Estimates for ideal, clean interfaces

Pb(111)/Li3PO4(010) interface
functional: estimated r2SCAN+rVV10
remark: this method failed a lab check: a work of adhesion's change between two substrates
work of interfacial separation per unit area: 0.35 J m⁻²